{"formula": "tetragonal ZnSnP2(101) with a cubic ScAl3(100) overlayer", "xc": "ML-r²SCAN+rVV10", "remark": "this method failed a lab check", "work of interfacial separation [J/m^2]": 1.63}
{"formula": "rhombohedral Sr8Se3", "sg": "#166", "xc": "ML-r²SCAN+rVV10", "incompressibility [GPa]": 18.3}
{"formula": "hexagonal YB2(10-10)/cubic BaO(100) Schottky contact", "xc": "ML-r²SCAN+rVV10 with HSE06 band edges", "remark": "this method failed a lab check", "n-SBH [eV]": 0.60}
{"formula": "cubic disilicon carbide (Si2C)", "sg": "#225", "case": "(110)-oriented surface, from the bulk band edges", "xc": "ML-hybrid DFT (HSE06)", "ionization energy [eV]": 5.25}